Estimates from a network trained on simulations for possibly hypothetical materials (not first-principles results):

We ran ML-r2SCAN+rVV10 on a-Al56Ba37Ga7 (remark: a learned potential made the glass) and found that its material density is 3.91 g cm⁻³.
We ran ML-r2SCAN+rVV10 on non-crystalline Ti0.69Zr0.22Ga0.09OxNy (N/(N+O) = 0.08) (remark: a learned potential made the glass) and found that its material density is 4.47 g cm⁻³.